Rough figures, taken from calculations and perturbed at random

monoclinic HfO<sub>2</sub>, Li<sub>i</sub>-S<sub>O</sub> complex
functional: approximate HSE06
remark: S_O–Li_i(+7) may not be converged; S_O–Li_i(+5) may not be converged; the host may rearrange around S_O–Li_i(+7); a level of S_O–Li_i may be missing
(7+/5+) CTL above the VBM: 0.73 eV